Compound  Space group  Method  Optical absorption edge at 1 μm⁻¹ (direct transitions only) [eV]
Mg2PbI6  C2/m  ML-r2SCAN+U+rVV10 shifted to the HSE06 gap  3.69
C14H24LiP  P-1  ML-r2SCAN+rVV10 shifted to the HSE06 gap  5.43
Hf2Al2Sb4Ir4O23  R3m  ML-r2SCAN shifted to the HSE06 gap  2.64
Al2LiNaTe4  I-4  ML-r2SCAN+rVV10 shifted to the HSE06 gap  3.35
C9H6Ni3O9  P21/m  ML-r2SCAN+rVV10 shifted to the HSE06 gap  4.34
VMgBaF6  P-31c  ML-r2SCAN+U shifted to the HSE06 gap  5.77
silver aluminate  C2/m  ML-r2SCAN+rVV10 shifted to the HSE06 gap  3.73
Ba3Te3S  P63mc  ML-r2SCAN shifted to the HSE06 gap  2.13
Cu3Nb3FrSbO12  P-1  ML-r2SCAN shifted to the HSE06 gap  2.67
HfYSbO6  P-31c  ML-r2SCAN shifted to the HSE06 gap  5.70
PdAg2K2Br6  C2/m  ML-r2SCAN+rVV10 shifted to the HSE06 gap  2.58
hafnium germanate  I-4m2  ML-r2SCAN shifted to the HSE06 gap  6.14
C9H14CuN3O5  P-1  ML-r2SCAN+rVV10 shifted to the HSE06 gap  3.82
MoMnF6  P-1  ML-r2SCAN+U shifted to the HSE06 gap  2.52
Y2Ag2Te3S  C2  ML-r2SCAN+rVV10 shifted to the HSE06 gap  2.03
SnAgRbCl6  P-31c  ML-r2SCAN+rVV10 shifted to the HSE06 gap  3.63